CaZnSnAs2 (space group Cmc21) | ML-HSE | estimated energy gap 1.0 eV
KTbCl4 (space group Cmce) | ML-HSE (remark: 4f levels left out) | estimated energy gap 5.7 eV
Cs3Rb2AgP2 (space group P63/mmc) | ML-G0W0 with spin-orbit coupling | estimated energy gap 1.3 eV
K3H5P4O14 (space group C2/c) | ML-HSE | estimated energy gap 7.4 eV
In5Be2O12 (space group C2/m) | ML-PBE0 | estimated energy gap 2.0 eV
ZnSi2C2 (space group R3m) | ML-HSE06 with spin-orbit coupling | estimated energy gap 0.3 eV
Ba6Y2W3O18 (space group R-3m) | ML-HSE | estimated energy gap 4.2 eV
AcCoO2(OH)2 (space group Pnnm) | ML-HSE | estimated energy gap 3.7 eV
CrCo3Mo4S4O24 (space group P21212) | ML-HSE | estimated energy gap 3.0 eV
K2TeS2 (space group Cmc21) | ML-HSE | estimated energy gap 1.8 eV
Bi6SO12 (space group R-3) | ML-DD-r2SCANH with spin-orbit coupling | estimated energy gap 3.8 eV
Ag2ZrO3 (space group C2/m) | ML-HSE | estimated energy gap 2.6 eV